Estimated by a model fitted to DFT

formula & space group & system & functional & remark & result \\
\hline
theta-Al$_2$O$_3$ & - & Na$_{Al}$–Y$_{Al}$ center & estimated HSE06 & shallow levels aren't counted & transition level above valence band (+1/0) 0.45 eV \\
monoclinic HfO$_2$ & - & Al$_{Hf}$–Cu$_{i}$ center & estimated HSE06 & shallow levels aren't counted & transition level above valence band (+1/0) 2.87 eV \\
4H-SiC & P6$_3$mc, hexagonal & Cl$_{C}$–N$_{i}$ center & ML-estimated HSE06 & - & binding energy (positive if they attract) (Cl_C(+2) + N_i(-1) → Cl_C–N_i(+1)) 2.05 eV \\